According to ML-r2SCAN, quasi-harmonic to first order, Be₁₃Ba₂Li₃ (#187) has a mean linear thermal expansion at 300 K by r2SCAN of 17.2 10⁻⁶/K.
According to ML-r2SCAN, quasi-harmonic to first order, Co₃Fe₃ErSiC (#189) has a mean linear thermal expansion at 300 K by r2SCAN of 9.8 10⁻⁶/K.
According to ML-r2SCAN+rVV10, quasi-harmonic to first order, Hf₂Dy₂O₇ (#35) has a mean linear thermal expansion at 300 K by r2SCAN of 7.4 10⁻⁶/K.
At the ML-DFT (r2SCAN) level, Ti₂Eu₂O₇ (#227) shows a mean linear thermal expansion at 300 K of 10.4 ppm/K.
According to ML-r2SCAN, quasi-harmonic to first order, Pu7Mg7MnZnO24 (Cm) has a mean linear thermal expansion at 300 K by r2SCAN of 8.4 10⁻⁶/K.
At the ML-r2SCAN+rVV10 level, BiSc₂ (#139) shows a mean linear thermal expansion at 300 K of 12.4 ppm/K.
According to ML-r2SCAN, quasi-harmonic to first order, HfPtO₄ (#13) has a mean linear thermal expansion at 300 K by r2SCAN of 3.2 10⁻⁶/K.
According to ML-r2SCAN, quasi-harmonic to first order, MnTe (P63mc) has a mean linear thermal expansion at 300 K by r2SCAN of 4.3 10⁻⁶/K.